Surrogate-model predictions

| Crystal | Functional | Remark | Work of separation [J/m²] |
|---|---|---|---|
| C2/m Ti8Se3(20-1) on Fm-3m Ir(110) | estimated r²SCAN+rVV10 | - | 6.6 |
| Cu (111) (Fm-3m) grown on LiRhO2 (10-14) (R-3m) | estimated r²SCAN+rVV10 | this method failed a lab check: work of separation | 1.9 |
| P63/mmc Ti3Al(0001) on Fm-3m Ir(111) | estimated r²SCAN+rVV10 | - | 6.1 |
| Fm-3m ZrN(100) on P6/mmm SrAg5(10-10) | estimated r²SCAN+rVV10 | - | 1.5 |
| NdPt2 (110) (Fd-3m) grown on AlInP2 (112) (P-4m2) [zincblende (110)] | estimated r²SCAN+rVV10 | this method failed a lab check: work of separation | 2.2 |
| YPt2 (111) (Fd-3m) grown on ZrIr3 (111) (Pm-3m) | estimated r²SCAN+rVV10 | - | 4.1 |
| V5Si3 (101) (I4/mcm) grown on Cs2P3 (001) (Fmmm) | estimated r²SCAN+rVV10 | this method failed a lab check: work of separation | 0.5 |
| YGe3 (001) (Cmcm) grown on Li2Te (111) (Fm-3m) | estimated r²SCAN+rVV10 | this method failed a lab check: work of separation | 0.6 |
| LiGa (100) (Fd-3m) grown on CdSe (100) (F-43m) | estimated r²SCAN+rVV10 | this method failed a lab check: work of separation | 1.4 |
| Pnma NiSi(001) on Cmcm TaB(111) | estimated r²SCAN+rVV10 | - | 3.8 |
| Pd (001) bonded to HfSi2 (111) | estimated r²SCAN+rVV10 | this method has passed no lab check, and failed one on pairs that react | 4.4 |
| K2Se (111) (Fm-3m) grown on AgGaSe2 (101) (I-42d) | estimated r²SCAN+rVV10 | - | 0.3 |
| LaMg2 (111) (Fd-3m) grown on Mo2C (101) (Pbcn) | estimated r²SCAN+rVV10 | - | 3.1 |
| As (0001) (R-3m) grown on ZnS (111)B (F-43m) | estimated r²SCAN+rVV10 | this method failed a lab check: work of separation | 0.5 |
| FePt (001) (P4/mmm) grown on In6S7 (101) (P21/m) | estimated r²SCAN+rVV10 | this method failed a lab check: work of separation | 2.8 |
| Ru (0001) (P63/mmc) grown on NaHoS2 (0001) (R-3m) | estimated r²SCAN+rVV10 | this method failed a lab check: work of separation | 0.5 |
| TmIn3 (100) (Pm-3m) grown on Nb5B6 (010) (Cmmm) | estimated r²SCAN+rVV10 | - | 3.9 |
| Pm-3m LiTl(110) on Fm-3m Co2MnGa(100) | estimated r²SCAN+rVV10 | - | 2.4 |
| NiGe (101) (Pnma) grown on KYS2 (10-14) (R-3m) | estimated r²SCAN+rVV10 | this method failed a lab check: work of separation | 1.1 |
| BaMoO4 (001) (I41/a) grown on Cu2HgGeS4 (001) (I-42m) | estimated r²SCAN+rVV10 | - | 0.6 |
| IrO2 (100) (P42/mnm) grown on W (100) (Im-3m) | estimated r²SCAN+rVV10 | - | 5.5 |
| CsHgF3 (100) (Pm-3m) grown on Li3Sb (100) (Fm-3m) | estimated r²SCAN+rVV10 | - | 2.9 |
| Ni (111) bonded to MoO2 (010) | estimated r²SCAN+rVV10 | this method has passed no lab check, and failed one on pairs that react | 1.9 |
| Pm-3m HfRu(100) on Pm-3m VRh3(100) | estimated r²SCAN+rVV10 | - | 5.1 |
| YH2 (110) (Fm-3m) grown on GdGaO3 (110) (Pnma) | estimated r²SCAN+rVV10 | this method failed a lab check: work of separation | 1.9 |
| Ti4O5 (001) (I4/m) grown on WSi2 (001) (I4/mmm) | estimated r²SCAN+rVV10 | - | 2.6 |
| Fd-3m Ti2C(111) on P-3m1 MgBe2N2(0001) | estimated r²SCAN+rVV10 | this method failed a lab check: work of separation | 3.4 |
| Fd-3m LuRh2(100) on Fd-3m HfMo2(110) | estimated r²SCAN+rVV10 | - | 4.8 |
| SnSe2 (0001) (P-3m1) grown on InSe (0001) (P63/mmc) | estimated r²SCAN+rVV10 | - | 0.3 |
| LaSe (100) (Fm-3m) grown on Ca4Bi2O (001) (I4/mmm) | estimated r²SCAN+rVV10 | this method failed a lab check: work of separation | 0.6 |
| V (110) (Im-3m) grown on Pt2Ge (10-11) (P-62m) | estimated r²SCAN+rVV10 | - | 4.9 |
| Ir2Si (100) (Pnma) grown on TmOI (001) (P4/nmm) | estimated r²SCAN+rVV10 | this method failed a lab check: work of separation | 0.9 |